Estimates, from a fitted model

# ML-estimated dielectric constant; ML-estimated bulk modulus [GPa]; ML-estimated volume per atom [Å³]; ML-estimated band gap [electron-volts]
TiPH3O5 8.8, 34.0, 10.53, 4.0
Mn0.1Ge0.9O2 10.1, 103, 12.00, 3.7
RbSi3BrO9 5.3, 32.9, 15.47, 5.3
NiGeF6 4.90, 33.1, 11.79, 5.6
HgH 15.3, 20.7, 16.08, 2.4
CsTaO3 (cesium metatantalate) (Amm2) 184, 83, 15.98, 3.7
Ba4Ru0.08Ta1.92WO12 26.3, 107, 14.38, 2.9
Na1.4Rb2Li12.6Hf3O14 11.6, 81, 11.17, 5.7
Ba4GdB3O10 11.8, 82, 15.16, 5.4
Ba9Ge3N2 29.7, 29.6, 34.5, 0.23
BaPb(SiO3)3 8.5, 109, 13.92, 4.3
K2PdO3 8.4, 54, 16.02, 1.3
NaNbAg4W2O11 25.2, 77, 13.33, 2.9
O12PrRe3 8.1, 41.1, 16.17, 3.7
BaCa2O6W 21.3, 116, 14.11, 3.7
Ge2CdNiO6 9.5, 146, 11.44, 3.4
CaNdFeO4 23.8, 145, 12.73, 2.3
Ca0.3Sr0.7MoO4 9.8, 72, 14.05, 4.3
Sr5Nb2P2O15 13.0, 80, 14.04, 4.2
RbAgLaNbO5 30.1, 83, 15.67, 3.3
MgSnP2 10.8, 63, 24.7, 1.9
Ag6HgBrO4 11.5, 69, 16.80, 1.4
RbBeF3 5.1, 22.0, 16.19, 10.3
Ba4SmB3O10 12.2, 75, 15.39, 5.3
Gd4AlAgS8 16.2, 71, 21.6, 2.6
Rb3As0.97P0.03 11.0, 13.7, 42.4, 0.72
Ca2In2YF13 9.1, 65, 13.23, 7.5
Ca4NdAl3O10 12.8, 123, 12.97, 6.2
CaGeSnO5 14.6, 112, 12.71, 4.4
Ca3N8O6P6 11.6, 100, 11.32, 5.5
Cs8CeO6 12.8, 28.0, 27.8, 2.5
La2SmFe3O9 29.8, 167, 12.12, 2.1